Values estimated by a neural network for materials that may not exist (not simulated directly)

1L-HfS<sub>2</sub> supported on V (110)
functional: ML-r2SCAN+rVV10
unrelaxed W<sub>sep</sub>: 2.86 J/m2

amorphous lead tantalum titanium oxide (Pb<sub>0.45</sub>Ta<sub>0.33</sub>Ti<sub>0.22</sub>O<sub>1.715</sub>)
functional: ML-r²SCAN
remark: a learned potential made the glass
static relative permittivity: 23.1

YAl0.5Sc0.5O3/KNb0.5Sb0.5O3 on PrLuO3(001)
functional: an ML model of a dielectric-dependent hybrid+SOC
remark: this method failed a lab check
VBO (YAl<sub>0.5</sub>Sc<sub>0.5</sub>O<sub>3</sub> relative to KNb<sub>0.5</sub>Sb<sub>0.5</sub>O<sub>3</sub>): 0.10 eV

Sn1 W3 (P2/m, no. 10)
functional: ML-r²SCAN
heat of formation: 0.20 eV atom⁻¹

Ce3InS6 (P21212), Ce migration by the vacancy mechanism, charge: 3, path: the easiest
functional: ML-r2SCAN+rVV10 on a learned potential's paths
E<sub>mig</sub>: 1.64 eV

Ba1 Hg1 Te1 (P4/nmm, no. 129)
functional: ML-r2SCAN+rVV10
lattice contribution to the thermal conductivity at 300 K (directional average, single isotope per element, r2SCAN + BTE): 0.64 W/(m·K)

tetragonal Fe<sub>2</sub>B (101)/monoclinic V<sub>2</sub>O<sub>5</sub> (001) Schottky contact
functional: ML-r2SCAN+rVV10 with HSE06 band edges
remark: this method failed a lab check
E<sub>c</sub> − E<sub>F</sub> at the interface: 0.35 eV

YIr2 on GaAs(001)
functional: ML-r²SCAN
specific interface energy γ<sub>i</sub>: 0.36 J/m2

In3 Nb2 (I4/mmm, no. 139)
functional: ML-r²SCAN
shear modulus: 38.4 GPa

amorphous hafnium titanium zirconium scandium oxide (Hf<sub>0.69</sub>Ti<sub>0.2</sub>Zr<sub>0.07</sub>Sc<sub>0.04</sub>O<sub>1.98</sub>)
functional: ML-r2SCAN+rVV10
remark: a learned potential made the glass
density ρ: 8.02 g/cc

La6Zn14In7Ge3 (R-3m), (01-18) surface
functional: ML-r²SCAN
WF: 3.78 eV

junction between Ga<sub>0.5625</sub>In<sub>0.4375</sub>P and In<sub>0.3125</sub>Ga<sub>0.6875</sub>As<sub>0.3125</sub>P<sub>0.6875</sub> (substrate: GaSb(110))
functional: ML-HSE06+SOC
remark: this method failed a lab check
VBO (In<sub>0.4375</sub>Ga<sub>0.5625</sub>P relative to In<sub>0.3125</sub>Ga<sub>0.6875</sub>As<sub>0.3125</sub>P<sub>0.6875</sub>): -0.14 eV